README: all listed values are machine-learned estimates of what the stated method would give and should not be cited as calculations or measurements. Some random noise has been added.

Based on surrogate HSE06, the association energy (energy released on pairing, with all species neutral) for a defect pair in SiGe, ordered as zinc blende (the real alloy is random) with F on the Ge sublattice next to one Mn atom in an interstitial position is estimated at 2.51 eV.
At the surrogate HSE06 level, the defect-pair binding energy (all species neutral, positive for attraction) for In on the Ge sublattice in the first coordination shell of W on the Ge sublattice in SiGe, ordered as zinc blende (the real alloy is random) is 0.08 eV.
The value we adopt for the surrogate HSE06 capture energy (drop in energy on adding one neutral interstitial to the neutral cluster) of the complex formed when an extra Ta atom between lattice sites joins a vacancy decorated with two P on adjacent substitutional sites in germanium is about 3.68 eV.
Surrogate HSE06 neutral-state binding energy for a defect pair in SiGe with Al on the Ge sublattice next to Fe on the Si sublattice: 0.4 eV.
The value we adopt for the surrogate HSE06 total binding energy (neutral cluster relative to all its separate neutral parts, positive if bound) of a vacancy whose nearest neighbours include one Be and two Se in Ge is about 5.14 eV.
The surrogate HSE06 result for the neutral complex binding energy of a pair of adjacent defects in Ge (Fd-3m) comprising the Fe interstitial and a substitutional As atom is 0.4 eV.
For an interstitial O atom and Mg occupying one Si site on neighbouring sites in Si (remark: all defects neutral), the pair binding energy at the surrogate HSE06 level of theory is about 1.46 eV.
According to surrogate HSE06, the neutral-pair binding energy for a single As atom replacing Si directly beside the W_i defect in silicon equals 0.33 eV.
Property: neutral-pair binding energy (positive when the pair is more stable than its separate neutral parts); system: the nearest-neighbour configuration of a single Ge vacancy and a single Ru atom replacing Ge in SiGe (F-43m); surrogate HSE06 value: 2.07 eV.
The surrogate HSE06 defect-pair binding energy (all species neutral, positive for attraction) for the nearest-neighbour pair of one Co atom in an interstitial position and a single H interstitial in SiGe (F-43m) is about 2.2 eV.
The surrogate HSE06 number for the trap binding energy (last interstitial only, all species neutral, positive if trapped) of the Mo_i defect attached to the vacancy-centred BiV cluster in germanium is 2.6 eV.
For Hf at a site normally held by Ge paired with Bi at a site normally held by Ge at nearest-neighbour distance in SiGe, ordered as zinc blende (the real alloy is random), surrogate HSE06 gives the pairing energy (isolated neutral defects minus neutral pair, positive if bound) as about 0.56 eV.
